Machine-learning estimates, not calculations

ML-r2SCAN+rVV10 predicts that AlF₃ (01−12) covered by Ca (111) (remark: this method failed a lab check: a work of adhesion's change between two substrates) has an ideal work of separation of 1.08 J/m².